| Crystal | Space group | System | Functional | Remark | Result |
|---|---|---|---|---|---|
| Al0.125Ga0.875As0.5625P0.4375/InxGa1−xP (x = 0.375) heterojunction grown on Ge(110) | - | - | ML-HSE06 with spin–orbit coupling | this method failed a lab check | barrier height for holes going from the first layer to the second layer 0.2 eV |
| CrPV | Ima2, no. 46 | (101) face | ML-DFT-PBEsol | - | work function φ 4.2 eV |
| Ta5B6 on diamond(110) | - | - | ML-r2SCAN with HSE06 band edges | this method failed a lab check | n-type barrier height 4.4 eV |
| NiAs(10-10)/ScF3(110) Schottky contact | - | - | ML-r2SCAN+rVV10 with HSE06 band edges | this method failed a lab check | n-type barrier height 2.6 eV |
| amorphous Ga96Se4 oxide | - | - | an ML model of a learned potential | - | mass density (ρ) 4.3 g/cm3 |
| Pt78Nb22 amorphous alloy | - | - | ML-DFT-r2SCAN | a learned potential made the glass | energy of formation ΔEf -0.5 eV atom⁻¹ |
| Ba0.5Ca0.5Hf0.25Sn0.75O3/Sr0.5Pb0.5Hf0.5Ti0.5O3 heterojunction grown on PbSn0.75Ti0.25O3(001) | - | - | an ML model of a dielectric-dependent hybrid with spin–orbit coupling | this method failed a lab check | barrier height for holes going from the first layer to the second layer -1.6 eV |
| Ti3Se4(10-10)/SnSb2Te4(0001) interface | - | - | ML-r2SCAN+rVV10 | this method failed a lab check | W_sep 0.7 J/m2 |
| a-(CaO)0.51(TiO2)0.49 | - | - | ML-DFT-r2SCAN | a learned potential made the glass | ε(0) 18 |
| Bi2Se3 | Pnma, no. 62 | nitrogen-for-selenium substitution, in the growth that favours it most | ML-r2SCAN+rVV10 with HSE06 band edges | further charges may be stable | defect formation enthalpy with the Fermi energy at midgap 2.9 eV |
| Al8PTe7 | R3m, no. 160 | - | ML-DFT-r2SCAN | - | bulk elastic modulus 22 GPa |
| LaRh2(100)/ScTaO4(110) Schottky contact | - | - | ML-r2SCAN+rVV10 with HSE06 band edges | this method failed a lab check | n-type barrier height 1.5 eV |
| Er3SiSn3 | C2/m, no. 12 | (001) face | ML-DFT-r2SCAN | - | surface energy σ 0.8 J/m2 |
| Si1−xGex (x = 0.28125)/GaP1−xSbx (x = 0.6875) heterojunction grown on Si0.4375Ge0.5625(001) | - | - | ML-HSE06 with spin–orbit coupling | this method failed a lab check | barrier height for electrons going from the first layer to the second layer 0.4 eV |
| AgNaO | I4/mmm, no. 139 | - | ML-DFT-r2SCAN | - | static dielectric constant ε0 6.2 |
| β-(AlxGa1−x)2O3 (x = 0.375)/β-(InxGa1−x)2O3 (x = 0.125) heterojunction grown on β-AlGaO3(−201) | - | - | an ML model of a dielectric-dependent hybrid with spin–orbit coupling | this method failed a lab check | barrier height for holes going from the first layer to the second layer -0.3 eV |
| Ca4OF6 | P42/nmc | - | ML-DFT-r2SCAN | - | static dielectric constant ε0 7 |
| Co2Dy3Si9 | Immm, no. 71 | - | ML-DFT-r2SCAN | - | shear modulus G 86 GPa |
| As2Ca4Te | I-42d, no. 122 | - | ML-DFT-r2SCAN | - | static dielectric constant ε0 18 |
| Sr2Ge5N8 | Cc | - | ML-DFT-r2SCAN | - | formation energy from the elements -0.5 eV atom⁻¹ |
| V2AlC(0001)/Tb2O2Te(101) Schottky contact | - | - | ML-r2SCAN+rVV10 with HSE06 band edges | this method failed a lab check; 4f levels left out | n-type barrier height 0.2 eV |
| Mg3La contact on AlGaN2(000-1) | - | - | ML-DFT-r2SCAN | - | interface energy E_int 0.0 J/m2 |
| Ge2Na6S7 | C2/c, no. 15 | fluorine-for-sulfur substitution | ML-DFT-HSE06 | further charges may be stable | charge-state transition level (+1/0) referenced to the VBM 2.0 eV |
| ZrRuSi on O-terminated diamond(111) | - | - | ML-DFT-r2SCAN | - | interface energy E_int -5.5 J/m2 |
| a-Ag15Y13Sb16Se56 | - | - | ML-r2SCAN with HSE06's shift | a learned potential made the glass; this method failed a lab check | estimated optical gap E_opt from Tauc extrapolation 1.3 eV |
| BePd contact on 4H-SiC(000-1) | - | - | ML-r2SCAN with HSE06 band edges | this method failed a lab check | n-type barrier height 1.2 eV |
| a-(GeO2)0.8(MgO)0.2 | - | - | ML-r2SCAN+rVV10 | a learned potential made the glass | modulus of elasticity in tension 65 GPa |
| Ca2CuNaTe3 | P63mc, no. 186 | - | ML-HSEsol | - | formation energy from the elements -1.3 eV atom⁻¹ |
| Ta2Se contact to 1L GaSe | - | - | ML-r2SCAN+rVV10 with HSE06 band edges | this method failed a lab check | n-type barrier height 0.5 eV |
| LaTm2 | C2/m, no. 12 | (30-1) face | ML-DFT-r2SCAN | - | work function φ 3.2 eV |
| La4Cu2O | Amm2 | (100) surface | ML-DFT-r2SCAN | - | work function φ 2.5 eV |
| Mg | I4/mmm, no. 139 | dilute-limit Nb incorporation | ML-DFT-r2SCAN | - | ΔH_sol (elemental solute reference) 1.2 eV |